Output of a DFT surrogate for known or invented materials (not simulated directly):

With ML-r2SCAN+rVV10 with HSE06 band edges, we obtain for the Mg2Si (110) [Fm-3m]/MoTe2 (0001) [P63/mmc] heterojunction a VBO (Mg2Si − MoTe2) of 0.81 eV. With ML-r2SCAN+rVV10 with HSE06 band edges, we obtain for the AgAlTe2 (110) [I-42d]/Bi2MoO6 (100) [Pca21] heterojunction a VBO (AgAlTe2 − Bi2MoO6) of 2.53 eV. With ML-r2SCAN+rVV10 with HSE06 band edges, we obtain for the SrTiO3 (110) [Pm-3m]/GdTaO4 (010) [P2/c] heterojunction, lattice match 2 (remark: 4f levels left out) a VBO (SrTiO3 − GdTaO4) of 0.69 eV. With ML-r2SCAN+rVV10 with HSE06 band edges, we obtain for the Sr2Nb2O7 (010) [Cmc21]/Ba2ZnAs2 (010) [Ibam] heterojunction a VBO (Sr2Nb2O7 − Ba2ZnAs2) of -3.86 eV. With ML-r2SCAN+rVV10 with HSE06 band edges, we obtain for the CsPbBr3 (100) [Pm-3m]/HfS2 (0001) [P-3m1] heterojunction a VBO (CsPbBr3 − HfS2) of 1.93 eV. Calculations on the BaZrN2 (001) [P4/nmm]/PbBrF (001) [P4/nmm] heterojunction with ML-r2SCAN+rVV10 with HSE06 band edges yield a VBO (BaZrN2 − PbBrF) of 3.17 eV. Calculations on the ThOS (001) [P4/nmm]/ZnSe (110) [F-43m] heterojunction with ML-r2SCAN+rVV10 with HSE06 band edges yield a VBO (ThOS − ZnSe) of -0.93 eV. Calculations on the NaInSe2 (10-11) [R-3m]/HfO2 (111) [Fm-3m] heterojunction with ML-r2SCAN+rVV10 with HSE06 band edges yield a VBO (NaInSe2 − HfO2) of 2.04 eV. With ML-r2SCAN+rVV10 with HSE06 band edges, we obtain for the KTaO3 (110) [Pm-3m]/MgBr2 (0001) [P-3m1] heterojunction a VBO (KTaO3 − MgBr2) of 0.35 eV. Calculations on the SrSe (100) [Fm-3m]/K2SiF6 (110) [Fm-3m] heterojunction with ML-r2SCAN+rVV10 with HSE06 band edges yield a VBO (SrSe − K2SiF6) of 5.88 eV. With ML-r2SCAN+rVV10 with HSE06 band edges, we obtain for the NaMgF3 (101) [Pnma]/Ar (100) [Fm-3m] heterojunction a VBO (NaMgF3 − Ar) of 1.33 eV. Calculations on the HfO2 (001) [P42/nmc]/Mg3Sb2 (10-11) [P-3m1] heterojunction with ML-r2SCAN+rVV10 with HSE06 band edges yield a VBO (HfO2 − Mg3Sb2) of -4.95 eV. Calculations on Pnnm InS(010) on R-3c Ba3W2O9(01-12) with ML-r2SCAN+rVV10 with HSE06 band edges yield a VBO (InS − Ba3W2O9) of 2.15 eV. With ML-r2SCAN+rVV10 with HSE06 band edges, we obtain for the TeO2 (101) [P41212]/GdNbO4 (22-1) [C2/c] heterojunction (remark: 4f levels left out) a VBO (TeO2 − GdNbO4) of 0.65 eV. Calculations on the CaBr2 (110) [Pnnm]/BeSe (110) [F-43m] heterojunction with ML-r2SCAN+rVV10 with HSE06 band edges yield a VBO (CaBr2 − BeSe) of -1.63 eV. Calculations on the Sr2GeSe4 (100) [Ama2]/ZnS (0001)A [P63mc] [4H polytype] heterojunction with ML-r2SCAN+rVV10 with HSE06 band edges yield a VBO (Sr2GeSe4 − ZnS) of 0.23 eV. With ML-r2SCAN+rVV10 with HSE06 band edges, we obtain for the MgF2 (100) [P42/mnm]/ZnIn2Se4 (100) [I-4] heterojunction a VBO (MgF2 − ZnIn2Se4) of -4.84 eV. Calculations on the Te (10-10) [P3121]/ZrSe3 (101) [P21/m] heterojunction with ML-r2SCAN+rVV10 with HSE06 band edges yield a VBO (Te − ZrSe3) of 0.53 eV. Calculations on the NiBr2 (0001) [R-3m]/La2Zr2O7 (110) [Fd-3m] heterojunction with ML-r2SCAN+rVV10 with HSE06 band edges yield a VBO (NiBr2 − La2Zr2O7) of -0.65 eV. Calculations on the CuScO2 (11-20) [P63/mmc]/SrZn2As2 (10-11) [P-3m1] heterojunction with ML-r2SCAN+rVV10 with HSE06 band edges yield a VBO (CuScO2 − SrZn2As2) of -1.85 eV. With ML-r2SCAN+rVV10 with HSE06 band edges, we obtain for the LiAlGe (110) [F-43m]/Ge (100) [Fd-3m] heterojunction, lattice match 4 a VBO (LiAlGe − Ge) of 0.06 eV. Calculations on the TiS3 (001) [P21/m]/AgScSe2 (0001) [P-3m1] heterojunction with ML-r2SCAN+rVV10 with HSE06 band edges yield a VBO (TiS3 − AgScSe2) of -1.01 eV. With ML-r2SCAN+rVV10 with HSE06 band edges, we obtain for Pmmm KAuO2(010) on R-3m Sb2Te3(0001) a VBO (KAuO2 − Sb2Te3) of -0.38 eV. With ML-r2SCAN+rVV10 with HSE06 band edges, we obtain for the ThCl4 (001) [I41/amd]/InP (111)B [F-43m] heterojunction a VBO (ThCl4 − InP) of -2.96 eV. Calculations on the NdAlO3 (11-20) [R-3c]/MnF2 (100) [P42/mnm] heterojunction with ML-r2SCAN+rVV10 with HSE06 band edges (remark: 4f levels left out) yield a VBO (NdAlO3 − MnF2) of -0.50 eV. With ML-r2SCAN+rVV10 with HSE06 band edges, we obtain for the Ba3W2O9 (11-20) [R-3c]/Sr3GeO (100) [Pnma] heterojunction a VBO (Ba3W2O9 − Sr3GeO) of -4.50 eV. Calculations on F-43m InP(110) on Fd-3m Ge(100) with ML-r2SCAN+rVV10 with HSE06 band edges yield a VBO (InP − Ge) of -0.97 eV. With ML-r2SCAN+rVV10 with HSE06 band edges, we obtain for Fm-3m BaS(100) on P63/mmc SrIn2P2(0001) a VBO (BaS − SrIn2P2) of -2.14 eV. Calculations on the MgTi2O5 (001) [Cmcm]/K2SO4 (001) [Pnma] heterojunction with ML-r2SCAN+rVV10 with HSE06 band edges yield a VBO (MgTi2O5 − K2SO4) of 0.92 eV. With ML-r2SCAN+rVV10 with HSE06 band edges, we obtain for the MgF2 (100) [P42/mnm]/Pt3TiS7 (001) [Cmcm] heterojunction a VBO (MgF2 − Pt3TiS7) of -5.54 eV. Calculations on the Ba2OTe (001) [P4/nmm]/Pr2O3 (0001) [P-3m1] heterojunction with ML-r2SCAN+rVV10 with HSE06 band edges (remark: 4f levels left out) yield a VBO (Ba2OTe − Pr2O3) of 1.81 eV. With ML-r2SCAN+rVV10 with HSE06 band edges, we obtain for the GeO2 (10-10) [P3121]/Sc4C3 (100) [I-43d] heterojunction a VBO (GeO2 − Sc4C3) of -4.59 eV.